# Surrogate-model predictions (not calculations)

Sc3Ru3BAs2 (space group P-62m)
functional: ML-r2SCAN
elastic constant (C33): 283 GPa

Ru5TiGe4 (space group Pm-3n)
functional: ML-r2SCAN
interband ε2 (1.25 eV): 16.8

K3SmP2S8 (space group P21)
functional: ML-r²SCAN+rVV10 and r²SCAN
strongest infrared line's intensity: 664 km/mol

Cs3Ag5Br2Cl42 (space group P21/c)
functional: ML-r²SCAN+rVV10
predicted band gap with spin-orbit coupling: 1.42 eV

Au2CuVTe4 (space group P-42m)
functional: ML-r²SCAN+rVV10 and r²SCAN
largest thickness coupling k2: 0.85 %

KLaTiO4 (space group P4/nmm)
functional: ML-r2SCAN
hole mass (in the ab plane): 2.98 m_e

Y3Ir3Rh2Se6 (space group P3m1)
functional: ML-r2SCAN
lowest plasma frequency: 0.97 eV

CrInAg3F9 (space group P213)
functional: ML-HSE06
magnetisation: 0.154 T